Estimated by a model fitted to DFT

Crystal	Space group	System	Functional	Result
theta-Al2O3	C2/m	nearest-neighbour pair of one Cu atom in an interstitial position and the P_O substitutional defect	ML-HSE06	association energy for P_O(-1) + Cu_i(+1) → P_O–Cu_i(0) 1.46 eV
polar orthorhombic HfO2	Pca21	Ta on Hf's site next to interstitial Co	surrogate HSE06	binding energy (positive if they attract) (Ta_Hf(0) + Co_i(0) → Ta_Hf–Co_i(0)) 0.55 eV
β-Ga2O3	-	Mo on Ga's site next to Mo on Ga's site	estimated HSE06	binding energy (positive if they attract) (Mo_Ga(+1) + Mo_Ga(+1) → Mo_Ga–Mo_Ga(+2)) -0.3 eV
3C-GaP	-	Mg on Ga's site next to Sc on Ga's site	ML-predicted HSE06	binding energy (positive if they attract) (Mg_Ga(-1) + Sc_Ga(0) → Mg_Ga–Sc_Ga(-1)) 0.01 eV
wurtzite GaN	-	K_i defect immediately neighbouring interstitial Co	estimated HSE06	energy lowering upon pairing, Co_i(+1) + K_i(+1) + 2 e⁻ → Co_i–K_i(0) -0.1 eV
monoclinic ZrO2	-	complex of a Cd atom occupying a Zr site and substitutional La on the Zr sublattice	surrogate HSE06	binding energy (positive if they attract) (Cd_Zr(0) + La_Zr(-1) → Cd_Zr–La_Zr(-1)) 0.87 eV
Si-I	-	Au_Si substitution next to O at a Si site	ML-estimated HSE06	binding energy with pair and constituents neutral 2.1 eV
zinc-blende GaAs	-	C-on-As substitution adjacent to the Fe_Ga substitutional defect	surrogate HSE06	binding energy of the pair in charge state 0 0.05 eV